CoAl2GeO6 (space group R3), 300 K by ML-r²SCAN+U → 50% thermal conductivity accumulation frequency 98 cm⁻¹
Sr3Te2O9 (space group P63/mmc), at 300 K by ML-r²SCAN → 50% thermal conductivity accumulation frequency 67.5 cm⁻¹
CdAl4P4S (space group R3m), 300 K by ML-r²SCAN → 50% thermal conductivity accumulation frequency 102 cm⁻¹
Cs2Nb6VCl18 (space group R-3), 300 K by ML-r²SCAN+U → 50% thermal conductivity accumulation frequency 30.8 cm⁻¹
BaMn(PO4)2 (space group C2/m), at 300 K by ML-r²SCAN+U → 50% thermal conductivity accumulation frequency 115 cm⁻¹
Cu4ZrS4 (space group I-42m), at 300 K by ML-r²SCAN+rVV10 → 50% thermal conductivity accumulation frequency 37.3 cm⁻¹
NaCaMn2(HPSe4)2(PSe4) (space group P-1), 300 K by ML-r²SCAN+U → 50% thermal conductivity accumulation frequency 27.6 cm⁻¹
Cr5In6Sn4S12F8 (space group Imma), 300 K by ML-r²SCAN → 50% thermal conductivity accumulation frequency 30.6 cm⁻¹